Estimates, from a fitted model

For each compound: ML-estimated band gap [eV]; ML-estimated high-frequency dielectric constant; ML-estimated Debye temperature [K]
BaS0.94N0.06O4: 6.96 2.6 298
La0.64Bi1.36S3: 1.08 11 228
Eu3Sb3.2As0.8S9 (Pnma): 1.28 7.8 222
MgCr0.92Cu0.08O4: 2.15 3.8 523
Ba6YTa4Al3O22: 4.46 4.0 431
Tl0.3K0.7GaS2: 2.81 4.6 218
MnBO3: 2.06 4.3 631
Pb0.99Cd0.01Te: 0.31 32 168